These calculated values have been blurred a little, so none is exact

approximate HSE06 run on polar orthorhombic HfO2, single N atom replacing O and a single Ti atom replacing Hf side by side finished: energy gain upon N_O(-1) + Ti_Hf(-2) + 2 e⁻ → N_O–Ti_Hf(-5) = -0.49 eV
approximate HSE06 run on wurtzite AlN, Hf_Al substitution beside Hf at an Al site finished: fixed-charge binding energy (q = +2) = -0.49 eV
approximate HSE06 run on HfZrO4 [Pc], nearest-neighbor pair of substitutional La on the Hf sublattice and La replacing a Hf atom, an ordered alloy (remark: the host may rearrange around La_Hf–La_Hf(+2); La_Hf–La_Hf can rearrange into a lower defect; the host may rearrange around La_Hf(+1)) finished: charge-conserving binding energy for La_Hf(+1) + La_Hf(+1) → La_Hf–La_Hf(+2) = 0.37 eV
approximate HSE06 run on cubic In2O3, extra, interstitial H atom beside Hf in place of one In atom finished: charge-neutral pair binding energy = -0.56 eV
approximate HSE06 run on silicon, complex of Al replacing a Si atom and Pt in place of one Si atom finished: complex binding energy, Al_Si(-1) + Pt_Si(+1) → Al_Si–Pt_Si(0) = 0.67 eV